Rough figures, taken from calculations and perturbed at random

AlAs (F-43m), S_i(-2), zinc-blende by approximate r2SCAN => migration barrier (in all three dimensions) 1.24 eV
zinc-blende GaAs, Si_Ga bound to a nearest-neighbour Ga vacancy in charge state -2 by approximate r2SCAN => migration barrier (in all three dimensions) 2.26 eV
SiGe (F-43m), antimony migration by the interstitial mechanism, ordered zinc-blende, charge +1 by approximate HSE06 (remark: In r2SCAN a form with the displaced host atom further from the guest, or the host further rearranged, lies up to 0.2 eV below the lowest compact form; In r2SCAN the search met a form with two or more host atoms on other elements' sites, 1.3 eV under the path's top) => activation energy for migration (in all three dimensions) 1.02 eV
Al2O3 (C2/m), Sn migration by the vacancy mechanism, θ-phase, on Al's site, paired with a vacancy of Al, charge -2 by approximate HSE06 (remark: The r2SCAN search in the smaller supercell gave a path whose top lies 0.3 eV above this path's highest saddle in that same cell) => kinetic barrier to long-range diffusion (along [0 1 0]) 3.24 eV
SnO (P4/nmm), Si migration by the interstitial mechanism, tetragonal, charge 0 by approximate HSE06 (remark: In r2SCAN a form with the displaced host atom further from the guest, or the host further rearranged, lies up to 0.2 eV below the lowest compact form; In r2SCAN, at the lowest form, the triplet lies only +0.07 eV from the closed shell before it relaxes, and no path was calculated in it) => activation energy for migration (within the (0 0 1) plane) 2.92 eV
bulk hexagonal BN, interstitial Ar atom [0] by approximate r2SCAN => diffusion barrier (within the (0 0 1) plane) 0.43 eV
ZnSe, K(i), q = +1, zinc-blende by approximate r2SCAN => migration barrier (in all three dimensions) 0.53 eV
4H-SiC, interstitial Mo atom [0] by approximate HSE06 (remark: The lowest form's or the saddle's largest moves, in the smaller cell and then in HSE06, add up to over 0.8 Å, so HSE06's value is less sure; If the spin changes on the way, to 2 unpaired electrons, the barrier in r2SCAN could be as low as 3.34 eV) => activation energy for migration (within the (0 0 1) plane) 3.67 eV
polar orthorhombic HfO2, N interstitial carrying total charge -3 by approximate r2SCAN (remark: r2SCAN's barrier changed by -0.35 eV from the smaller supercell to the larger, so it may not be converged in the cell's size) => migration energy (along [0 0 1]) 1.2 eV
Si (Fd-3m), interstitially diffusing Ag in the +1 charge state, diamond-cubic by approximate HSE06 => migration barrier (in all three dimensions) 0.78 eV
LiTaO3 (R3c), Mn in interstitial configuration in charge state +3, rhombohedral, unpaired electrons: 4 by approximate r2SCAN => diffusion barrier (within the (0 0 1) plane) 1.32 eV
zinc-blende GaP, interstitially diffusing Be with charge +2 by approximate HSE06 => energy barrier for diffusion (excluding formation) (in all three dimensions) 1 eV
La2O3 (P-3m1), H_int^+1, hexagonal by approximate HSE06 => migration barrier (within the (0 0 1) plane) 0.17 eV
Sc2O3 (Ia-3), Cl migration by the interstitial mechanism, bixbyite, charge +1 by approximate r2SCAN => migration barrier (in all three dimensions) 1.61 eV
α-quartz GeO2 (P3121, No. 152), diffusion of interstitial vanadium, +2 charge state, unpaired electrons: 3 by approximate HSE => [0 0 1] migration barrier 1.02 eV